Approximate values: calculated results with some random noise added.

At the approximate HSE level, the E_b for neutral defects (energy released on pairing) for the Ti_In–H_i center in bixbyite In2O3 is about -0.12 eV.
Within the approximate HSE approximation, the E_b for neutral defects (energy released on pairing) for B on Ge's site next to interstitial F in diamond-cubic Ge (Fd-3m) takes the value about 1.21 eV.
For the E_b for neutral defects (energy released on pairing) of F on O's site next to Ge on Zr's site in monoclinic ZrO2 (P21/c), approximate HSE yields 1.35 eV.
For the N_O–v_Y center in cubic Y2O3, approximate HSE gives the E_b for neutral defects (energy released on pairing) as 4.30 eV.
Entry for the C_O–Zn_In center in bixbyite In2O3: approximate HSE E_b for neutral defects (energy released on pairing) = 3.93 eV.
